{"formula": "LiMn2Ga2Cu5S8", "sg": "Ibam", "case": "Li_Cu, in the growth that favours it most", "xc": "ML-r2SCAN+rVV10 with HSE06 band edges", "remark": "further charges may be stable", "formation energy ΔEf with the Fermi level at the center of the bandgap [eV]": 0.1}
{"formula": "bismuth gallium oxide BiGaO3", "sg": "Pnma", "case": "O_i, in the growth that favours it most", "xc": "ML-r2SCAN with HSE06 band edges", "remark": "further charges may be stable", "formation energy ΔEf with the Fermi level at the center of the bandgap [eV]": 2.3}